## Y2TiO3(O2)2 in Pnma
ML-r²SCAN+rVV10 results
electron band mass: 2.67 mₑ

## Mg2Pd3Al5 in Cmc2_1
ML-r²SCAN results
free-carrier plasma frequency: 4.42 eV

## NbCo2Ga on 4H-SiC(0001)
ML-r²SCAN results
specific interfacial energy: 2.51 J m⁻²

## Sc5NSb3 in P6_3/mcm, scandium diffusion via vacancies, path: the easiest
ML-r²SCAN on a learned potential's paths results
activation barrier for hopping: 1.80 eV

## Ca3Ce2PuN6 in C2/m
ML-r²SCAN results
static ε_r: 40.7

## CoAl2F9 in C2/m
ML-r²SCAN+U results
remark: without LO-TO splitting
top zone-centre optical mode: 734 cm⁻¹

## SrBa2F6 in P-3m1
ML-HSEsol results
ΔE_f: -3.90 eV/atom

## LiInSeS in P3m1
ML-r²SCAN results
electron band mass: 0.231 mₑ

## antimony arsenide in P6_3/mmc, (10-13) surface plane
ML-r²SCAN results
specific surface energy: 0.26 J m⁻²

## In4AlN3 in P6_3/mmc, (10-12) surface plane
ML-r²SCAN results
specific surface energy: 0.57 J m⁻²

## PdCuSn4 in P4/mmm
ML-r²SCAN results
free-carrier plasma frequency: 6.33 eV

## Si6AgSb9Pd2 in Pmmm, (110) surface plane
ML-r²SCAN results
specific surface energy: 0.52 J m⁻²

## SrPdSe in Cmcm
an ML model of an optimally tuned hybrid with spin-orbit coupling results
predicted energy gap: 1.12 eV

## CeNi5In in P6_3/mmc
ML-r²SCAN results
ΔE_f: -0.28 eV/atom

## Be18Pb2N4O15 in P-4m2
ML-r²SCAN and HSE06 results
ε_∞: 3.96

## Mg2MnNi3 in P6_3/mmc
ML-r²SCAN results
shear modulus: 62 GPa

## CuNiSc in Imm2
ML-r²SCAN results
ΔE_f: -0.32 eV/atom

## CsTl(BH4)2 in R-3m
ML-r²SCAN results
ΔE_f: -0.27 eV/atom

## C14H12N2O4 in P-1
ML-HSE results
predicted energy gap: 3.39 eV

## F-43m CdSe(111)A on F-43m ZnSe(110)
ML-r²SCAN+rVV10 with HSE06 band edges results
valence band offset of CdSe with respect to ZnSe: 0.06 eV

## RaFeSi in P4/nmm, (001) surface
ML-r²SCAN results
specific surface energy: 0.15 J m⁻²

## non-crystalline Si-B-O-N (cation ratio Si:B = 55:45, N/(N+O) = 0.11)
ML-r²SCAN with HSE06's shift results
remark: a learned potential made the glass; this method failed a lab check
predicted E_Tauc: 6.22 eV

## Nb10Si6N in P-31m, (0001) surface plane
an ML model of the study of adsorption in HSE06 (starting from r²SCAN's structures) results
E_ads of CH3 (HSE06): -0.13 eV

## In3AsP2 in Cc, interstitial hydrogen atom
ML-r²SCAN+rVV10 with HSE06 band edges results
remark: further charges may be stable
transition level ε(+1/0) measured from the VBM: 1.05 eV

## non-crystalline SiAlTiOx (Si:Al:Ti = 60:35:5)
an ML model of a learned potential results
ρ_mass: 2.37 g cm⁻³

## a-SiO2/a-HfO2 (oxide layer: 75% Bi + 25% Al)
ML-r²SCAN results
remark: a learned potential made the glass; this method failed a lab check; the HfO2 is largely crystalline
ΔV_T: -0.580 V

## Ni2Ge on GaSb(110)
ML-r²SCAN results
specific interfacial energy: 0.83 J m⁻²

## RhPt2Sn2 in P-3m1
ML-r²SCAN results
bulk modulus B_0: 162 GPa

## Cmcm ZrSi2(010) on C2221 Y3TaO7(100), fit 2
ML-r²SCAN+rVV10 results
remark: this method failed a lab check
work of separation: 1.54 J m⁻²

## La5Ag4Al in P4/mmm
ML-r²SCAN results
predicted energy gap: 0.00 eV

## ErCoIn5 in P4/mmm
ML-r²SCAN results
remark: without LO-TO splitting
top zone-centre optical mode: 198 cm⁻¹

## CaLaMgAg in F-43m
ML-r²SCAN results
ΔE_f: -0.15 eV/atom